Estimated by a model fitted to DFT

[ML-predicted r2SCAN+rVV10] HfB₂(0001) (P6/mmm) grown on Y₃Ge₄(001) (Cmcm): ideal work of separation (W_sep) = 3.69 J/m²
[ML-predicted r2SCAN+rVV10] NbPd₃(001) (I4/mmm) grown on Ba₅Sb₄(100) (Cmce) (remark: this method failed a lab check: work of separation): ideal work of separation (W_sep) = 2.27 J/m²
[ML-predicted r2SCAN+rVV10] LaPt₂(100) (Fd3̄m) grown on CuAu(101) (P4/mmm): ideal work of separation (W_sep) = 2.54 J/m²
[ML-predicted r2SCAN+rVV10] Ru₇B₃(101̄0) (P6₃mc) grown on WC(101̄0) (P6̄m2): ideal work of separation (W_sep) = 4.75 J/m²
[ML-predicted r2SCAN+rVV10] ScPd₃(110) (Pm3̄m) grown on Ag₂SO₄(011) (Fddd) (remark: this method failed a lab check: work of separation): ideal work of separation (W_sep) = 2.47 J/m²
[ML-predicted r2SCAN+rVV10] NiSb(0001) (P6₃/mmc) grown on Rb₂PtCl₆(111) (Fm3̄m) (remark: this method failed a lab check: work of separation): ideal work of separation (W_sep) = 1.41 J/m²
[ML-predicted r2SCAN+rVV10] P4/nmm PrSF(001) on Fm-3m SrS(100): ideal work of separation (W_sep) = 0.38 J/m²
[ML-predicted r2SCAN+rVV10] Ti₂AlN(0001) (P6₃/mmc) grown on Cd(101̄1) (P6₃/mmc): ideal work of separation (W_sep) = 3.1 J/m²
[ML-predicted r2SCAN+rVV10] Cu₃Au(111)/WSi₂(001) interface (remark: this method has passed no lab check, and failed one on pairs that react): separation work = 3.04 J/m²
[ML-predicted r2SCAN+rVV10] ZrGe₂(010) (Cmcm) grown on Si(110) (Fd3̄m) (remark: this method failed a lab check: work of separation): ideal work of separation (W_sep) = 2.64 J/m²
[ML-predicted r2SCAN+rVV10] Fm-3m Cu(100) on I41/a HfGeO4(001) (remark: this method failed a lab check: work of separation): ideal work of separation (W_sep) = 0.89 J/m²
[ML-predicted r2SCAN+rVV10] 6H SiC(0001)B grown on SnS₂(0001) (P3̄m1): ideal work of separation (W_sep) = 1.09 J/m²
[ML-predicted r2SCAN+rVV10] Te(101̄0) (P3₁21) grown on PtAs₂(100) (Pa3̄): ideal work of separation (W_sep) = 0.9 J/m²
[ML-predicted r2SCAN+rVV10] Ta₂B(001) (I4/mcm) grown on Sr₂Ta₂O₇(010) (Cmcm) (remark: this method failed a lab check: work of separation): ideal work of separation (W_sep) = 1.42 J/m²
[ML-predicted r2SCAN+rVV10] CsPbCl₃(100) (Pm3̄m) grown on ZnAl₂O₄(100) (Fd3̄m): ideal work of separation (W_sep) = 1.28 J/m²
[ML-predicted r2SCAN+rVV10] Cu3Au(111) on B-ended ZrB2(0001) (aluminium diboride structure) (remark: this method has passed no lab check, and failed one on pairs that react): separation work = 3.55 J/m²
[ML-predicted r2SCAN+rVV10] Cr(100) (Im3̄m) grown on Ti₃InN(100) (Pm3̄m): ideal work of separation (W_sep) = 4.38 J/m²
[ML-predicted r2SCAN+rVV10] VTc(111) (Pm3̄m) grown on TbMg(100) (Pm3̄m): ideal work of separation (W_sep) = 3.46 J/m²
[ML-predicted r2SCAN+rVV10] P63/mmc Ti(10-11) on R-3c InBO3(10-14) (remark: this method failed a lab check: work of separation): ideal work of separation (W_sep) = 3.33 J/m²
[ML-predicted r2SCAN+rVV10] LiPd(101̄1) (P6̄m2) grown on B₁₃C₂(0001) (R3̄m): ideal work of separation (W_sep) = 3.53 J/m²
[ML-predicted r2SCAN+rVV10] Fm-3m InTe(111) on R3m InGaZnO4(11-20) (remark: this method failed a lab check: work of separation): ideal work of separation (W_sep) = 0.88 J/m²
[ML-predicted r2SCAN+rVV10] Nb₅N₆(101̄0) (P6₃/mcm) grown on Hf₂Si(101) (I4/mcm): ideal work of separation (W_sep) = 3.77 J/m²
[ML-predicted r2SCAN+rVV10] PtO₂(100) (Pnnm) grown on Rb₂Se(110) (Fm3̄m): ideal work of separation (W_sep) = 1.18 J/m²
[ML-predicted r2SCAN+rVV10] BaMg₂Bi₂(0001) (P3̄m1) grown on PbO(100) (Pbcm): ideal work of separation (W_sep) = 0.36 J/m²
[ML-predicted r2SCAN+rVV10] YZn(100) (Pm3̄m) grown on Pr₂O₂S(011̄1) (P3̄m1) (remark: this method failed a lab check: work of separation): ideal work of separation (W_sep) = 1.36 J/m²
[ML-predicted r2SCAN+rVV10] CoGa₃(001) (P4₂/mnm) grown on Zr₃O(112̄3) (R3̄c): ideal work of separation (W_sep) = 3.39 J/m²
[ML-predicted r2SCAN+rVV10] NbN(100) (Fm3̄m) grown on CoF₂(100) (P4₂/mnm) (remark: this method failed a lab check: work of separation): ideal work of separation (W_sep) = 1.38 J/m²
[ML-predicted r2SCAN+rVV10] HfC(100) (Fm3̄m) grown on Sr₂Nb₅O₉(001) (P4/mmm): ideal work of separation (W_sep) = 1.24 J/m²
[ML-predicted r2SCAN+rVV10] Fd-3m LaRh2(100) on Fd-3m MgIn2S4(100) (remark: this method failed a lab check: work of separation): ideal work of separation (W_sep) = 2.65 J/m²
[ML-predicted r2SCAN+rVV10] ZrH₂(101) (I4/mmm) grown on ZrPtGe(001) (Pnma): ideal work of separation (W_sep) = 2.59 J/m²
[ML-predicted r2SCAN+rVV10] C(110) (Fd3̄m) grown on BaBiO₃(111) (C2/m): ideal work of separation (W_sep) = 2.27 J/m²
[ML-predicted r2SCAN+rVV10] P63/mmc Be(0001) on Fm-3m Au(111): ideal work of separation (W_sep) = 2.64 J/m²